Surrogate-model predictions

surrogate HSE06 gives nitrogen migration by the vacancy mechanism in SrTiO3 [I4/mcm] (tetragonal, on O's site, paired with a vacancy of O, charge +3) a hopping barrier for long-range diffusion of 1.11 eV.
ML-r2SCAN predicts that interstitial Bi diffusion in Ge [Fd-3m] (diamond-cubic, charge +1) has a rate-limiting migration barrier of 1.28 eV.
ML-r2SCAN gives vacancy-mediated Zr diffusion in ZnO [P63mc] (wurtzite, on Zn's site, paired with a vacancy of Zn, charge 0) a migration barrier of 1.62 eV.
estimated r2SCAN predicts that interstitial Hf [+4] in LaAlO3 [R-3c] (rhombohedral) has an activation energy for migration of 2.82 eV.